Machine-learning estimates for materials that may not exist (not calculations):

## monolayer WSi2N4 on HfN(100)
ML-r2SCAN+rVV10 results
unrelaxed separation energy per unit area: 0.7 J m⁻²

## single-layer TiS3/Cu(110) interface
ML-r2SCAN+rVV10 results
unrelaxed separation energy per unit area: 1.5 J m⁻²